Estimates from a network trained on simulations for materials that may not exist (not calculations).

We ran ML-r²SCAN+rVV10 and r²SCAN on monoclinic Ag₂HgSiTeSe₃ (No. 8) and found that its longitudinal e_max is 0.52 C/m².

When orthorhombic ordered HfTe₀.₅Se₃.₅P (No. 19) is calculated with ML-r²SCAN+rVV10 and r²SCAN, the longitudinal e_max is 0.05 C/m².